Neural-network predictions for possibly hypothetical materials (not calculations).

Formula	Method	Remark	Result
Ga25S75 glass	ML-r2SCAN+D3	a learned potential made the glass	estimated electronic band gap ignoring tail states 1.71 eV
amorphous Ge22In78	ML-r2SCAN+D3	a learned potential made the glass	estimated electronic band gap ignoring tail states 1.58 eV
Te36Se25As21Sb18 glass	ML-HSE06	a learned potential made the glass	estimated electronic band gap ignoring tail states 1.51 eV
amorphous La40Si37Al23 oxide	ML-r2SCAN	a learned potential made the glass	estimated band gap (tail states included) 4.45 eV